* Ba(BH4)2 [Fddd]: ML-r2SCAN shifted to the HSE06 gap refractive index at 589 nm 1.65
* tetragonal GaZnRb$_{4}$Br$_{8}$ [I4/mcm, tetragonal]: ML-r2SCAN+rVV10 hydrostatic bulk modulus 16 GPa
* Zr(SO4)2 [Pnma]: ML-r2SCAN highest longitudinal phonon frequency at gamma 1359 cm-1
* rhombohedral CdK$_{6}$Te$_{4}$ [R3, rhombohedral]: ML-r2SCAN+rVV10 and HSE06 birefringence 0.015
* Al3BiGa4O12 [#155], Bi monovacancy (VBi), at the chemical potential limit most favorable to the defect: ML-r2SCAN with HSE06 band edges (remark: further charges may be stable) formation energy with Fermi level at valence band top (charge +1) 4.17 eV
* monoclinic niobia [Cm, monoclinic], 300 K: ML-r2SCAN frequency below which heat is carried (50%) 63.5 cm-1
* hexagonal VTiNP [P$\bar{6}$m2, hexagonal]: ML-r2SCAN sunlight absorbed by an opaque piece 43.4 %
* hexagonal Cd$_{9}$Zn$_{6}$Li$_{5}$S$_{9}$O$_{6}$ [P$\bar{6}$m2, hexagonal]: ML-r2SCAN cohesive energy 3.13 eV/atom
* triclinic SrPdI$_{4}$O$_{12}$ [P1, triclinic]: ML-r2SCAN size of hydrostatic d 37.68 pC/N
* cubic Zn$_{3}$Cu$_{3}$Se$_{2}$O$_{12}$ [I2$_{1}$3, cubic]: ML-r2SCAN distance to the next valence band of its spin 0.002 eV
* rhombohedral VTa$_{3}$C$_{8}$ [R$\bar{3}$, rhombohedral]: ML-r2SCAN interband ε2 (5 eV) 10.9
* triclinic AgCr$_{2}$LaSe$_{4}$S [P$\bar{1}$, triclinic]: ML-r2SCAN mean phonon frequency 156 cm-1